A machine-learned model estimated all of the following values to approximate the stated functional; they are not calculations or measurements. Some random noise has been added.

Density functional theory with ML-estimated r²SCAN+rVV10 puts the separation energy per unit area (after relaxation, impurity kept on the side that minimizes the energy) for a layer of Au(111) on a substrate of Mo-ended MoB2(0001) (rhombohedral MoB2 structure) with 1.1e15 atoms/cm² of titanium sandwiched between them (remark: this method has passed no lab check, and failed one on pairs that react) at about 4.72 J m-2.
The ML-estimated r2SCAN functional places the work of separation (relaxed separated slabs minus the joined interface, per unit area, with the impurity on its preferred side) for In(101)/HfN(001) (rock salt structure) with 13.4 atoms/nm² of chlorine between film and substrate (remark: not checked against measurements) at 0.7 J m-2.
Within ML-estimated r²SCAN+rVV10, the interfacial work of separation for an interface holding 8.2 atoms of oxygen per square nanometre between Pd(001) and W2C(111) (ζ-Fe2N structure) (remark: this method has passed no lab check, and failed one on pairs that react) comes to 1.6 J m-2.
The ML-estimated r2SCAN prediction for the relaxed work of separation (impurity left on the energetically preferred surface) of Ag(111) on N-ended Ta2N(-12-11) (ε-Fe2N structure) with chromium at 0.60 monolayer coverage where the two meet (remark: not checked against measurements) is 2.4 J m-2.
At the ML-estimated r²SCAN+rVV10 level, the film-substrate work of separation (including relaxation, with the impurity remaining on the surface where it is more stable) for an interface holding 5.6 aluminum atoms per square nanometre between Re(0001) and YVO4(100) (zircon structure) (remark: this method failed a lab check: a work of adhesion's change between two substrates) is 1.2 J m-2.
In this work, the work of separation (relaxed separated slabs minus the joined interface, per unit area, with the impurity on its preferred side) for the Cr(110)/WB(112) (α-MoB structure) junction incorporating 7.8 atoms of chromium per square nanometre (remark: this method has passed no lab check, and failed one on pairs that react) at the ML-estimated r²SCAN+rVV10 level is 3.5 J m-2.
We report the ML-estimated r²SCAN+rVV10 relaxed adhesion energy (work per area to split the interface, minimized over which surface keeps the impurity) for Au(111) on TiO2-ended SrTiO3(001) (cubic perovskite structure) with sulfur at an areal density of 6.6 nm^-2 where the two meet (remark: this method failed a lab check: a work of adhesion's change between two substrates) as 0.8 J m-2.
The predicted work of separation for TaN(10-10) (tungsten carbide structure) coated with Pb(111), with oxygen at a dose of 9.5e14 cm^-2 at the boundary (remark: not checked against measurements), using ML-estimated r2SCAN, is about 0.56 J m-2.
For an interface holding nitrogen at a dose of 1.1e15 cm^-2 between Ir(001) and VN(110) (rock salt structure) (remark: not checked against measurements), we find the ML-estimated r2SCAN relaxed work of separation (cost per unit area of detaching the film, with the impurity on the more favourable face) to be 2.2 J m-2.
The ML-estimated r2SCAN functional places the relaxed work of separation (impurity left on the energetically preferred surface) for NiAl(110)/Ti-ended TiB2(0001) (aluminium diboride structure) with 1.4e15 atoms/cm² of chlorine between film and substrate (remark: not checked against measurements) at about 0.20 J m-2.
